Approximate values from a learned model for materials that may not exist.

Task: estimate the ML-r²SCAN+rVV10 result for hexagonal CaMo6Ir6 (space group P-6).
Answer: Drude plasma frequency 3.83 eV

Q: What does ML-DFT-r2SCAN give for cubic Sr2Zn5Al5 (space group Pm-3m)?
A: The Drude plasma frequency is 4.44 eV.